Machine-learning estimates, not calculations

ZnTe [F-43m], interstitial Ag diffusion, zinc-blende, charge +2
functional: ML-HSE06
rate-limiting migration barrier: 0.41 eV

monoclinic zirconium dioxide, interstitial vanadium diffusion, q=0
functional: ML-predicted DFT-r2SCAN
migration barrier: 2.57 eV

β-Si3N4, B_Si-C_Si pair
functional: ML-predicted HSE06
stabilization energy of the pair in B_Si(-1) + C_Si(-1) → B_Si–C_Si(-2): -0.15 eV

zinc-blende InP, As on the In site next to a C_P substitution
functional: estimated HSE06
remark: shallow levels aren't counted
(0/-1) level measured from the valence band maximum: 1.21 eV

C [Fd-3m], substitutional boron on the carbon sublattice next to a carbon vacancy
functional: ML-HSE06
remark: shallow levels aren't counted
E(-1/-2) − E_VBM: 3.28 eV

α-Al2O3, Fe_Al-Cu_i complex
functional: ML-HSE06
binding energy (Fermi level at the conduction band's bottom): 0.65 eV

zinc-blende ZnS, boron atom occupying a zinc site paired with a sulfur vacancy
functional: ML-estimated HSE06
remark: shallow levels aren't counted
E(+3/+1) − E_VBM: 1.27 eV

InGaZnO4 [P2/m], complex of the Ga vacancy and an extra, interstitial Na atom, an ordered alloy
functional: estimated HSE06
remark: shallow levels aren't counted
transition level above valence band (+1/-1): 1.09 eV

diamond-cubic Ge [Fd-3m], Br on Ge's site next to P on Ge's site
functional: estimated HSE06
binding energy of the neutral pair: 1.02 eV

ceria (CeO2), Mo on Ce's site next to N on O's site
functional: surrogate HSE06
binding energy (positive if they attract) (Mo_Ce(+2) + N_O(+4) → Mo_Ce–N_O(+6)): -0.44 eV

polar orthorhombic HfO2, P on O's site next to interstitial O
functional: ML-estimated HSE06
remark: shallow levels aren't counted
(-1/-3) level measured from the valence band maximum: 3.39 eV

diamond cubic Si, Pd_Si-Ni_i complex
functional: surrogate HSE06
binding energy (positive if they attract) (Fermi level at mid-gap): 0.5 eV

LaAlO3, mobile interstitial Pd carrying total charge +4, rhombohedral
functional: ML-r2SCAN
kinetic barrier to long-range diffusion: 3.08 eV

2H-WS2 [P63/mmc], Te replacing a S atom beside Hf in place of one W atom
functional: ML-predicted HSE06
remark: shallow levels aren't counted
transition level above valence band (-1/-2): 0.64 eV

Hf0.5Zr0.5O2 in hafnia's polar orthorhombic form, with Hf and Zr in alternate (001) planes, complex of Ga replacing a Hf atom and a Mn_Hf substitution
functional: surrogate HSE06
remark: shallow levels aren't counted
position of the -3/-4 level above the VBM: 4.9 eV

4H-SiC [P63mc], F_C-S_C complex
functional: estimated HSE06
remark: shallow levels aren't counted
distance of the +1/0 level below the conduction band: 0.38 eV